film of ErH2 on GaAs(110); ML-r2SCAN with HSE06 band edges (remark: this method failed a lab check; 4f levels left out); electron barrier 0.45 eV
PbTi0.75Hf0.25O3/LaScO3 heterojunction, (001) orientation, at the in-plane lattice constant of Ba0.5Sr0.5HfO3; an ML model of a dielectric-dependent hybrid + spin-orbit coupling (remark: this method failed a lab check); hole barrier from the first layer into the second 0.94 eV
tetragonal platinum technetium oxide PtTcO4(112) [No. 109]; ML-r2SCAN; surface energy 1.47 J/m²
monoclinic AlYCeSiSe6 [No. 14], Zr dopant on an Y site; ML-HSE06 (remark: further charges may be stable); transition level above valence band (+1/0) 1.23 eV
Pm-3m Ca3BiN(100)/P4/nmm SrTiN2(001) junction; ML-r2SCAN+rVV10 with HSE06 band edges; valence offset (film less substrate) 1.70 eV
Cd5Sn [P-6m2], neutral Cd vacancy, Cd-rich; ML-r2SCAN; formation energy 0.04 eV
glassy Si–La–Sc–O–N (25.4 at.% Si, 9.7 at.% La, 2.2 at.% Sc, 50.1 at.% O and 12.5 at.% N); ML-HSE06 (remark: a learned potential made the glass); predicted gap with tail states 4.64 eV
Mg2NH [R-3m], (10-11) surface, from the bulk band edges; ML-r2SCAN; ionization potential 3.92 eV
Li2V4Ga3C3 [C2/c]; ML-r2SCAN; predicted band gap 0.00 eV
rhombohedral barium gadolinium bismuth oxide Ba3Gd2Bi2O9 [No. 166]; ML-r2SCAN; predicted band gap 2.62 eV
amorphous Si85Mg15 oxynitride with 39% N; ML-r2SCAN+rVV10 (remark: a learned potential made the glass); formation energy -2.15 eV/atom
cubic Y-Ru-Ga-Sn compound YRuGaSn [No. 216]; ML-r2SCAN; bulk modulus 112 GPa
InP0.9375As0.0625/Al0.4375In0.5625As heterojunction, (001) orientation, at the in-plane lattice constant of In0.375Al0.625As; ML-HSE06 + spin-orbit coupling (remark: this method failed a lab check); electron barrier from the first layer into the second 0.18 eV
monoclinic zinc gallium tin antimonide ZnGaSnSb3(010) [No. 8], from the bulk band edges; ML-HSE06; ionization potential 4.67 eV
tetragonal Co-Pd compound Co4Pd3 [No. 139]; ML-r2SCAN, quasi-harmonic to first order; mean linear thermal expansion at 300 K by r2SCAN 12.8 10⁻⁶/K
monoclinic rubidium potassium holmium fluoride Rb2KHoF6(010) [No. 14], from the bulk band edges; ML-r2SCAN (remark: 4f levels left out); ionization potential 8.25 eV